Neural-network predictions for possibly hypothetical materials.

ML-r2SCAN gives a neutral vacancy on the Y sublattice (V_Y) in YHf2Co2 in No. 139 (Y-rich) a defect formation energy of 3.35 eV.